Machine-learning estimates, not calculations

Tantalum on the aluminum site next to an extra, interstitial oxygen atom in α-Al2O3 was studied in estimated HSE06, where its charge-neutral pair binding energy equals 5.42 eV.
The In-on-Hf substitution immediately neighbouring the H_i defect in HfO2 (Pca21) was studied in ML-HSE06, where its binding energy when E_F lies at mid-gap equals 0.4 eV.
The carbon self-interstitial neighboring a vanadium atom occupying a carbon lattice site in 4H-SiC was studied in ML-estimated DFT-HSE06, where its complex binding energy (energy cost of separating the pair) for neutral defects equals 1.92 eV.